| crystal | functional | ideal work of separation (unrelaxed) [J/m^2] |
|---|---|---|
| monolayer TiS3 on Cu(111) | ML-r2SCAN+rVV10 | 1.35 |
| 1L-PtS2 on a Ni(100) electrode | ML-r2SCAN+rVV10 | 2.09 |
| monolayer ZrNCl on TiS2 | ML-r2SCAN+rVV10 | 0.23 |
| 1L-WSi2N4 on a ZrN(100) electrode | ML-r2SCAN+rVV10 | 0.61 |
| 1L-TiS3 on a TaN(110) electrode | ML-r2SCAN+rVV10 | 4.88 |
| 1L-ZrSe2 on an Au(111) electrode | ML-r2SCAN+rVV10 | 0.65 |
| 1L-PdS2 on a Cu(110) electrode | ML-r2SCAN+rVV10 | 1.32 |
| 1L-PdSe2 on a CoSi2(111) electrode | ML-r2SCAN+rVV10 | 2.07 |
| 1L-MoSi2N4 on a Sn(100) electrode | ML-r2SCAN+rVV10 | 0.32 |
| 1L-Bi2Te3 on a MoSi2(110) electrode | ML-r2SCAN+rVV10 | 1.14 |
| 1L-Bi2Te3 on a NiAl(110) electrode | ML-r2SCAN+rVV10 | 1.00 |
| monolayer BiOBr on TiC(100) | ML-r2SCAN+rVV10 | 0.33 |
| 1L-WSSe (Se side down) on a Mg(0001) electrode | ML-r2SCAN+rVV10 | 0.38 |
| 1L-MoSi2N4 on a Td-MoTe2 electrode | ML-r2SCAN+rVV10 | 0.27 |
| 1L-HfS2 on a Rh(110) electrode | ML-r2SCAN+rVV10 | 2.09 |
| 1L-ZrS2 on a TaN(100) electrode | ML-r2SCAN+rVV10 | 2.10 |